Cu$_{2}$OsMg (space group Fm-3m); ML-DFT (r2SCAN); incompressibility: 162 GPa
NiPd2In4 (space group I4/mmm); ML-DFT (r2SCAN); incompressibility: 109 GPa
Eu$_{3}$Al$_{2}$P$_{4}$ (space group C2/c); ML-DFT (r2SCAN); incompressibility: 57 GPa
Ti2Be5Sn3Bi10 (space group P-1); ML-r²SCAN+rVV10; incompressibility: 49.0 GPa